Q: What does ML-r2SCANh give for Ti2N2S [P63/mmc]?
A: The electronic permittivity is 11.7.

Task: estimate the ML-r2SCAN with HSE06 band edges result for Cu vacancy in CuAlSiTe4 [I-4] (remark: further charges may be stable).
Answer: transition level above valence band (0/-1) 0.02 eV

Task: estimate the ML-r2SCAN+U result for LiScP2O7 [P1].
Answer: energy of formation -2.91 eV/atom

Q: What does ML-r2SCAN give for K4HfGe4Pb3O14 [Cmcm]?
A: The hole mass is 2.86 m_e.

Q: What does ML-r2SCAN give for La3AcO4Se3 [Amm2]?
A: The electronic permittivity is 6.63.

Q: What does ML-r2SCAN with HSE06 band edges give for Sr on β-Ga2O3(100) (remark: this method failed a lab check)?
A: The electron barrier is 0.00 eV.

Q: What does ML-r2SCAN give for K2PtI3Cl3O18 [R-3]?
A: The mean electron mass is 9.9 m_e.

Task: estimate the ML-PBEsol result for HfCoB [Pnma].
Answer: estimated band gap 0.00 eV

Task: estimate the ML-r2SCAN result for Hf3La/ZrO2 (remark: a learned potential made the glass; this method failed a lab check).
Answer: effective work function 3.60 eV

Task: estimate the ML-r2SCAN+D3 result for amorphous Ge19Si10Ga4Te67 (remark: a learned potential made the glass).
Answer: formation energy 0.02 eV/atom

Q: What does ML-r2SCAN+rVV10 give for Ag3CuIn4Te8 [P-4]?
A: The shear modulus is 15.4 GPa.

Task: estimate the ML-r2SCAN with hybrid band edges result for 4H-SiC covered by NbScO4 (remark: a learned potential made the glass; this method failed a lab check).
Answer: electron barrier -0.12 eV

Task: estimate the ML-r2SCAN+U and HSE06 result for Ba3Fe3(TeO6)(PO4)2 [P321].
Answer: electronic permittivity 3.18

Q: What does ML-r2SCAN give for ZrCuSiP [P4/nmm]?
A: The estimated band gap is 0.00 eV.

Task: estimate the ML-r2SCAN0 result for NaOsF6 [Fm-3m] (remark: without LO-TO splitting).
Answer: top optical phonon 722 cm-1

Task: estimate the ML-r2SCAN+rVV10 result for C17H9F4N [P-1].
Answer: estimated band gap 2.44 eV